Properties predicted by machine learning for real and hypothetical materials.

Within ML-r²SCAN with HSE06 band edges, O on F's site in Pb2(SO4)F2 [C2/c] (remark: further charges may be stable) is found to have a charge-state transition level (0/-1) under the CBM of 4.2 eV.

A N substitutional on Te (N(Te)) in ruthenium ditelluride [Pnnm, No. 58] was studied in ML-r²SCAN with HSE06 band edges (remark: further charges may be stable), where its charge-state transition level (0/-1) under the CBM equals 0.5 eV.

Within ML-r²SCAN with HSE06 band edges, a Mg vacancy (V(Mg)) in MgWN₂ (magnesium tungsten nitride) [P6₃/mmc, No. 194] (remark: further charges may be stable) is found to have a charge-state transition level (0/-1) under the CBM of 1.4 eV.

Within ML-HSE06 hybrid DFT, Eu on Bi's site in Ga16BiAs15 [I-43m] (remark: further charges may be stable) is found to have a charge-state transition level (0/-1) under the CBM of 0.5 eV.

Within ML-HSE06 hybrid DFT, a Cl substitutional on O (Cl(O)) in sodium zinc orthosilicate [Pmn2₁, No. 31] (remark: further charges may be stable) is found to have a charge-state transition level (0/-1) under the CBM of 0.4 eV.

Within ML-r²SCAN with HSE06 band edges, O vacancy in NaTaO2 [P63/mmc] (remark: further charges may be stable) is found to have a charge-state transition level (0/-1) under the CBM of 0.5 eV.

A Ti substitutional on Al (Ti(Al)) in BaAl₂(P₂O₇)₂ [P1̄, No. 2] was studied in ML-r²SCAN with HSE06 band edges (remark: further charges may be stable), where its charge-state transition level (0/-1) under the CBM equals 1.2 eV.

Within ML-HSE06 hybrid DFT, an As substitutional on O (As(O)) in LiPbO₂ (lithium lead oxide) [P1̄, No. 2] (remark: further charges may be stable) is found to have a charge-state transition level (0/-1) under the CBM of 0.8 eV.

Li on Zn's site in Cu6Zn3As4S12 [R3] was studied in ML-HSE06 hybrid DFT (remark: further charges may be stable), where its charge-state transition level (0/-1) under the CBM equals 1.5 eV.

A La interstitial (Laᵢ) in lanthana [P3̄m1, No. 164] was studied in ML-r²SCAN with HSE06 band edges (remark: further charges may be stable), where its charge-state transition level (0/-1) under the CBM equals 0.4 eV.

Within ML-r²SCAN+rVV10 with HSE06 band edges, a Li substitutional on Zn (Li(Zn)) in ordered Cd₀.₂₅Zn₀.₇₅Te [P4̄3m, No. 215] (remark: further charges may be stable) is found to have a charge-state transition level (0/-1) under the CBM of 2.0 eV.

A Sb vacancy (V(Sb)) in SbTiN₃ [R3m, No. 160] was studied in ML-HSE06 hybrid DFT (remark: further charges may be stable), where its charge-state transition level (0/-1) under the CBM equals 1.0 eV.

A N substitutional on As (N(As)) in ordered Mg₀.₅Zn₀.₅SnAs₂ [I4̄, No. 82] was studied in ML-HSE06 hybrid DFT (remark: further charges may be stable), where its charge-state transition level (0/-1) under the CBM equals 0.0 eV.

Al on Ge's site in Mg2Ge2As3Sb [C2] was studied in ML-HSE06 hybrid DFT (remark: further charges may be stable), where its charge-state transition level (0/-1) under the CBM equals 1.2 eV.

A C substitutional on Sb (C(Sb)) in RbSb₂ (rubidium antimonide) [C2/m, No. 12] was studied in ML-r²SCAN+rVV10 with HSE06 band edges (remark: further charges may be stable), where its charge-state transition level (0/-1) under the CBM equals 0.4 eV.

Within ML-HSE06 hybrid DFT, a W substitutional on Ta (W(Ta)) in aluminium tantalate [Pbcn, No. 60] (remark: further charges may be stable) is found to have a charge-state transition level (0/-1) under the CBM of 1.0 eV.

Within ML-HSE06 hybrid DFT, Pa on the Cs site (Pa(Cs)) in CsPa(PO₄)₂ [P3̄, No. 147] (remark: further charges may be stable) is found to have a charge-state transition level (0/-1) under the CBM of 0.5 eV.

Within ML-r²SCAN+rVV10 with HSE06 band edges, a N substitutional on Te (N(Te)) in ordered LiIn₀.₅Ga₀.₅Te₂ [I4̄, No. 82] (remark: further charges may be stable) is found to have a charge-state transition level (0/-1) under the CBM of 2.0 eV.

Within ML-DD-RSH-CAM, a N substitutional on Se (N(Se)) in K₂SeO₃ [P3̄, No. 147] (remark: further charges may be stable) is found to have a charge-state transition level (0/-1) under the CBM of 3.5 eV.

Within ML-DD-RSH-CAM, Li on Sr's site in SrLaCuTaO6 [Pc] (remark: further charges may be stable) is found to have a charge-state transition level (0/-1) under the CBM of 3.3 eV.

An As substitutional on Si (As(Si)) in scandium disilicate [C2/m, No. 12] was studied in ML-HSE06 hybrid DFT (remark: further charges may be stable), where its charge-state transition level (0/-1) under the CBM equals 2.4 eV.

An As substitutional on Te (As(Te)) in ordered CuAlTe₀.₅Se₁.₅ [C2, No. 5] was studied in ML-r²SCAN with HSE06 band edges (remark: further charges may be stable), where its charge-state transition level (0/-1) under the CBM equals 1.7 eV.

Within ML-HSE06 hybrid DFT, a Hg vacancy (V(Hg)) in Ta₂Hg₃S₈ (tantalum mercury sulfide) [Pbam, No. 55] (remark: further charges may be stable) is found to have a charge-state transition level (0/-1) under the CBM of 1.2 eV.

Zn on Ga's site in Ga2Te3 [Cc] was studied in ML-r²SCAN with HSE06 band edges (remark: further charges may be stable), where its charge-state transition level (0/-1) under the CBM equals 1.3 eV.